## Y$_{0.85}$Sr$_{0.15}$O$_{0.6}$N$_{0.55}$ glass
ML-r2SCAN+rVV10 results
remark: a learned potential made the glass
Young's modulus (Y): 90 GPa

## Al$_{0.58}$B$_{0.42}$ON$_{0.33}$ glass
ML-r2SCAN+rVV10 results
remark: a learned potential made the glass
Young's modulus (Y): 133 GPa

## amorphous Ge20Sb20Ta45Se15
ML-r2SCAN+rVV10 results
remark: a learned potential made the glass
Young's modulus (Y): 81 GPa

## TiO$_{2}$–Al$_{2}$O$_{3}$–ZnO–SrO glass (43.7 mol% TiO$_{2}$, 14.9 mol% Al$_{2}$O$_{3}$, 25.3 mol% ZnO, 16.1 mol% SrO)
ML-r2SCAN+rVV10 results
remark: a learned potential made the glass
Young's modulus (Y): 102 GPa

## amorphous Ge31Te19S50
ML-r2SCAN+rVV10 results
remark: a learned potential made the glass
Young's modulus (Y): 18.5 GPa

## Se$_{64}$Zr$_{19}$Ga$_{17}$ glass
ML-r2SCAN+rVV10 results
remark: a learned potential made the glass
Young's modulus (Y): 36.0 GPa

## amorphous Ge23Sb20Se39Te18
ML-r2SCAN+rVV10 results
remark: a learned potential made the glass
Young's modulus (Y): 21.2 GPa

## Ge$_{51}$Se$_{32}$In$_{17}$ glass
ML-r2SCAN+rVV10 results
remark: a learned potential made the glass
Young's modulus (Y): 50.0 GPa

## Te$_{45}$Si$_{28}$Ge$_{27}$ glass
ML-r2SCAN+rVV10 results
remark: a learned potential made the glass
Young's modulus (Y): 32.5 GPa

## Co$_{82}$P$_{13}$Mo$_{5}$ glass
ML-r2SCAN results
remark: a learned potential made the glass; the modulus is about 15% above a fully relaxed glass's
Young's modulus (Y): 162 GPa

## amorphous Si64Ti36 oxynitride with 55% N
ML-r2SCAN+rVV10 results
remark: a learned potential made the glass
Young's modulus (Y): 153 GPa

## Co$_{51}$Al$_{38}$Hf$_{11}$ glass
ML-r2SCAN results
remark: a learned potential made the glass; the modulus is about 15% above a fully relaxed glass's
Young's modulus (Y): 149 GPa

## Al$_{2}$O$_{3}$–K$_{2}$O–SiO$_{2}$ glass (42.5 mol% Al$_{2}$O$_{3}$, 34.5 mol% K$_{2}$O, 23 mol% SiO$_{2}$)
ML-r2SCAN+rVV10 results
remark: a learned potential made the glass
Young's modulus (Y): 53 GPa

## Te$_{52}$Bi$_{48}$ glass
ML-r2SCAN+rVV10 results
remark: a learned potential made the glass
Young's modulus (Y): 23.4 GPa

## Co$_{37}$B$_{37}$Zr$_{19}$Fe$_{7}$ glass
ML-r2SCAN results
remark: a learned potential made the glass; the modulus is about 15% above a fully relaxed glass's
Young's modulus (Y): 193 GPa

## Hf$_{0.74}$Sc$_{0.26}$O$_{1.05}$N$_{0.54}$ glass
ML-r2SCAN+rVV10 results
remark: a learned potential made the glass
Young's modulus (Y): 157 GPa